Compound, Space group, Functional, Remark, Predicted band gap [eV]
NbFe2Au7, P4/mmm, ML-PBEsol, -, 0.00
TlCu(SeO4)(OH), P21/m, ML-r2SCAN, -, 1.52
NdNi2Bi2, P4/nmm, ML-r2SCAN, 4f levels left out, 0.00
Sr3Pd2Zn9, Immm, ML-r2SCAN, -, 0.00